Machine-learning estimates, not calculations

estimated HSE06 run on HfZrO4 (Pc), F-on-O substitution paired with substitutional Sr on the Zr site at nearest-neighbour distance, an ordered alloy finished: binding energy of the pair in charge state +2 = 0.39 eV
ML-estimated HSE06 run on In0.5Ga0.5As, with In and Ga in alternate (001) planes (the real alloy is mostly random), Nb_Ga-V_Ga pair finished: fixed-charge binding energy (q = 0) = 1.32 eV
estimated HSE06 run on Si-I, Cu interstitial next to interstitial F finished: pair binding energy for a Fermi level at mid-gap = 0.4 eV
ML-r2SCAN run on GaN, N-site As with an adjacent N vacancy carrying total charge +3, wurtzite finished: energy barrier for diffusion (excluding formation) = 3.19 eV